Machine-learning estimates, not calculations

calcium hexaboride-type YB₆(111) covered by Au(111) / ML-r²SCAN+rVV10 (remark: this method has passed no lab check, and failed one on pairs that react) / reversible work per unit area to separate the interface into two free surfaces: 1.5 J m-2
Cu₂SnTe₃(101) [Imm2] on top of AcH₂(111) [Fm-3m] / ML-r²SCAN+rVV10 / work per unit area to separate the interface into two free surfaces: 1.4 J m-2
P-31c Ti6O(10-10) on P41212 SiO2(001) / ML-r²SCAN+rVV10 (remark: this method failed a lab check: work of separation) / work per unit area to separate the interface into two free surfaces: 3.6 J m-2
Co₂Si(101) [Pnma] on top of Ir₄Si₅(001) [P2₁/m] / ML-r²SCAN+rVV10 / work per unit area to separate the interface into two free surfaces: 4.6 J m-2
LuPd(110) [Pm-3m] on top of SnS(100) [Pnma] / ML-r²SCAN+rVV10 (remark: this method failed a lab check: work of separation) / work per unit area to separate the interface into two free surfaces: 1.4 J m-2
NbB₂(11-20) [P6/mmm] on top of AgGaTe₂(103) [I-42d] / ML-r²SCAN+rVV10 (remark: this method failed a lab check: work of separation) / work per unit area to separate the interface into two free surfaces: 1.5 J m-2
Nb₅Se₄(110) [I4/m] on top of Co₂MnGe(100) [Fm-3m] / ML-r²SCAN+rVV10 / work per unit area to separate the interface into two free surfaces: 2.3 J m-2
FeB-type TiB(101) covered by Fe(110) / ML-r²SCAN+rVV10 (remark: this method has passed no lab check, and failed one on pairs that react) / reversible work per unit area to separate the interface into two free surfaces: 4.4 J m-2
ZrH₂(101) [I4/mmm] on top of Co₂B(101) [I4/mcm] / ML-r²SCAN+rVV10 / work per unit area to separate the interface into two free surfaces: 3.1 J m-2
ScB₂(0001) [P6/mmm] on top of WO₃(001) [P4/nmm] / ML-r²SCAN+rVV10 (remark: this method failed a lab check: work of separation) / work per unit area to separate the interface into two free surfaces: 3.3 J m-2
Fd-3m SrPd2(110) on F-43m GaAs(100) / ML-r²SCAN+rVV10 (remark: this method failed a lab check: work of separation) / work per unit area to separate the interface into two free surfaces: 2.2 J m-2
Mo₂C(101) [Pbcn] on top of ZrTe₅(010) [Cmcm] / ML-r²SCAN+rVV10 / work per unit area to separate the interface into two free surfaces: 1.8 J m-2
B-type pentoxide-type Nb₂O₅(100) covered by Os(0001) / ML-r²SCAN+rVV10 (remark: this method failed a lab check: a work of adhesion's change between two substrates) / reversible work per unit area to separate the interface into two free surfaces: 1.5 J m-2
Rh(110) [Fm-3m] on top of NaInS₂(10-14) [R-3m] / ML-r²SCAN+rVV10 (remark: this method failed a lab check: work of separation) / work per unit area to separate the interface into two free surfaces: 2 J m-2
Zn₂V₂O₇(111) [C2/m] on top of MoO₃(100) [Pnma] / ML-r²SCAN+rVV10 / work per unit area to separate the interface into two free surfaces: 0.3 J m-2
P6/mmm YCo5(0001) on Aea2 Si2CN4(100) / ML-r²SCAN+rVV10 (remark: this method failed a lab check: work of separation) / work per unit area to separate the interface into two free surfaces: 1.9 J m-2